Estimated by a model fitted to DFT

The Al-on-C substitution next to substitutional Ag on the C site in cubic diamond (C) was studied in surrogate HSE06 (remark: shallow levels aren't counted), where its transition level below conduction band (+2/+1) equals 4.82 eV.
The first-neighbour pair formed by a single Na interstitial and a single Na atom replacing Si in low quartz (SiO2) was studied in ML-HSE06, where its fixed-charge binding energy for Na_Si(-3) + Na_i(+1) → Na_Si–Na_i(-2) equals 3.17 eV.
A single Co interstitial and an interstitial Co atom side by side in silicon was studied in surrogate HSE06, where its binding energy when E_F lies at the conduction band's bottom equals 0.52 eV.
A nearest-neighbor pair of tin substituting for silicon and fluorine replacing a silicon atom in 4H-SiC was studied in surrogate HSE06, where its binding energy (positive if they attract) (F_Si(0) + Sn_Si(0) → F_Si–Sn_Si(0)) equals 0.68 eV.
The Nb_Ga-Be_i pair in wurtzite GaN was studied in estimated HSE06, where its binding energy (positive if they attract) (Nb_Ga(+1) + Be_i(+2) → Nb_Ga–Be_i(+3)) equals -0.73 eV.
Within ML-estimated HSE06, K on Al's site next to Y on Al's site in α-Al2O3 (space group R-3c) is found to have a defect-pair binding energy for K_Al(-1) + Y_Al(0) → K_Al–Y_Al(-1) of 0.43 eV.
Within ML-estimated HSE06, the Sc_Ga-V_Ga pair in beta-Ga2O3 (space group C2/m) is found to have a charge-conserving binding energy for Sc_Ga(0) + v_Ga(+1) → Sc_Ga–v_Ga(+1) of -0.49 eV.
Within ML-predicted HSE06, a complex of Be at a Hf site and Sc on the Hf site in polar orthorhombic HfO2 (remark: shallow levels aren't counted) is found to have an energy of the -1/-3 transition above the valence band top of 1.83 eV.